Sr7CaN3 (space group P3m1) by ML-r2SCAN+rVV10 → estimated band gap Eg 0.00 eV